* La₂Hf₃ (#139): ML-r2SCAN predicted band gap 0.00 eV
* largely disordered BeZn/amorphous alumina interface, with 4.5 O/nm² at the interface: ML-r2SCAN (remark: a learned potential made the glass; this method failed a lab check) effective work function 3.90 eV
* CdN₃H₂Se (#2): ML-r2SCAN predicted band gap 2.59 eV
* Al₂SnSe₄ (#66): ML-r2SCAN+rVV10 hole mass 0.60 m_e